Neural-network predictions for possibly hypothetical materials (not simulated directly)

When the InGaAs (In content 75%)–In0.1875Al0.8125As0.5625Sb0.4375 heterointerface, coherently strained to (001)-oriented AlAs0.25Sb0.75 is calculated with ML-HSE06 with spin–orbit coupling, the estimated band gap Eg of In0.1875Al0.8125As0.5625Sb0.4375 is 1.48 eV.

When the GaAsSb (Sb content 37.5%)–InAlP (In content 50%) heterointerface, coherently strained to (001)-oriented In0.375Ga0.625P is calculated with ML-HSE06 with spin–orbit coupling, the estimated band gap Eg of In0.5Al0.5P is 2.18 eV.

When the AlGaAs (Al content 43.75%)–In0.1875Al0.8125As0.9375Sb0.0625 heterointerface, coherently strained to (001)-oriented In0.9625Ga0.0375P is calculated with ML-HSE06 with spin–orbit coupling, the estimated band gap Eg of In0.1875Al0.8125As0.9375Sb0.0625 is 1.72 eV.

We ran ML-HSE06 with spin–orbit coupling on the In0.375Ga0.625As0.375P0.625–SiGe (Ge content 84.375%) heterointerface, coherently strained to (110)-oriented Ge and found that its estimated band gap Eg of Si0.15625Ge0.84375 is 0.80 eV.

We ran ML-HSE06 with spin–orbit coupling on the In0.625Ga0.375As0.9375P0.0625–AlGaAs (Al content 56.25%) heterointerface, coherently strained to (110)-oriented InP and found that its estimated band gap Eg of Al0.5625Ga0.4375As is 1.36 eV.

We ran ML-HSE06 with spin–orbit coupling on the Zn0.6875Mg0.3125S0.1875Se0.8125–GaAs heterointerface, coherently strained to (001)-oriented AlAs and found that its estimated band gap Eg of GaAs is 1.28 eV.

We ran ML-HSE06 with spin–orbit coupling on Cd0.8125Mg0.1875S0.125Te0.875/CdTe on CdTe(001) and found that its estimated band gap Eg of CdTe is 1.26 eV.

We ran ML-HSE06 with spin–orbit coupling on InAs0.6875P0.3125/Cd0.75Mg0.25Te on CdTe(001) and found that its estimated band gap Eg of Cd0.75Mg0.25Te is 1.57 eV.

We ran ML-HSE06 with spin–orbit coupling on the In0.25Al0.5625Ga0.1875As–GaAsP (P content 68.75%) heterointerface, coherently strained to (001)-oriented AlAs0.6875P0.3125 and found that its estimated band gap Eg of GaAs0.3125P0.6875 is 1.81 eV.

We ran ML-HSE06 with spin–orbit coupling on the SiGe (Ge content 75%)–AlAs heterointerface, coherently strained to (110)-oriented Si0.5Ge0.5 and found that its estimated band gap Eg of AlAs is 1.67 eV.

When the ZnSe–In0.375Al0.125Ga0.5As heterointerface, coherently strained to (001)-oriented GaAs is calculated with ML-HSE06 with spin–orbit coupling, the estimated band gap Eg of In0.375Al0.125Ga0.5As is 1.06 eV.

When the InPSb (Sb content 37.5%)–In0.25Al0.625Ga0.125As0.375Sb0.625 heterointerface, coherently strained to (110)-oriented InAs is calculated with ML-HSE06 with spin–orbit coupling, the estimated band gap Eg of In0.25Al0.625Ga0.125As0.375Sb0.625 is 1.20 eV.

We ran ML-HSE06 with spin–orbit coupling on In0.125Al0.0625Ga0.8125Sb/Al0.875Ga0.125As0.1875Sb0.8125 on In0.375Al0.625Sb(001) and found that its estimated band gap Eg of Al0.875Ga0.125As0.1875Sb0.8125 is 1.00 eV.

We ran ML-HSE06 with spin–orbit coupling on the GaAs–In0.625Al0.375As0.75Sb0.25 heterointerface, coherently strained to (110)-oriented GaAs and found that its estimated band gap Eg of In0.625Al0.375As0.75Sb0.25 is 0.71 eV.

When the InGaP (In content 18.75%)–InAlP (In content 37.5%) heterointerface, coherently strained to (001)-oriented Al0.5625Ga0.4375P is calculated with ML-HSE06 with spin–orbit coupling, the estimated band gap Eg of In0.375Al0.625P is 1.92 eV.

When Zn0.875Cd0.125Se/Zn0.375Mg0.625Se0.875Te0.125 on Zn0.875Cd0.125Se(001) is calculated with ML-HSE06 with spin–orbit coupling, the estimated band gap Eg of Zn0.375Mg0.625Se0.875Te0.125 is 2.53 eV.